Surrogate-model predictions

Q: What does ML-r2SCAN+rVV10 give for the tetragonal TiAl(110)/cubic KBr(100) interface (remark: this method failed a lab check: work of separation)?
A: The work per unit area to separate the interface into two free surfaces is 0.3 J m⁻².